| Formula | Theory | Remark | Valence offset (film less substrate) [eV] |
|---|---|---|---|
| HgF2(111) (Fm-3m) on AlSb(110) (F-43m) | ML-r2SCAN+rVV10 with HSE06 band edges | - | -2.4 |
| ZnSiO3(100) (C2/c) on Si(110) (Fd-3m), lattice match 4 | ML-r2SCAN+rVV10 with HSE06 band edges | - | -3.3 |
| GdAlO3(110) (Pnma) on InP(111)A (F-43m), lattice match 3 | ML-r2SCAN+rVV10 with HSE06 band edges | 4f levels left out | -3.1 |
| Pnnm RuSb2(101) on P-4m2 HgCdTe2(100) [zincblende (110)] | ML-r2SCAN+rVV10 with HSE06 band edges | - | 0.4 |
| Cu3TaSe4(110) (P-43m) on RbLaS2(10-14) (R-3m) | ML-r2SCAN+rVV10 with HSE06 band edges | - | 0.8 |
| BiTaO4(010) (Pnna) on MgO(100) (Fm-3m) | ML-r2SCAN+rVV10 with HSE06 band edges | - | 0.0 |
| P-3m1 BaMg2As2(0001) on Fm-3m K2S(111) | ML-r2SCAN+rVV10 with HSE06 band edges | - | 1.8 |
| AlWO4(20-1) (C2/m) on BaTiO3(010) (Amm2) | ML-r2SCAN+rVV10 with HSE06 band edges | - | 0.5 |
| I41/amd LuVO4(100) on P-3m1 CaZn2P2(0001) | ML-r2SCAN+rVV10 with HSE06 band edges | - | -4.0 |
| Rb2O(100) (Fm-3m) on SrCO3(001) (Pnma) | ML-r2SCAN+rVV10 with HSE06 band edges | - | 2.9 |
| ZnAl2Te4(100) (I-4) on Ba3V2O8(0001) (R-3m) | ML-r2SCAN+rVV10 with HSE06 band edges | - | -0.6 |
| Ba5Sb4(100) (Cmce) on InGaO3(11-20) (P6_3/mmc) | ML-r2SCAN+rVV10 with HSE06 band edges | - | 3.3 |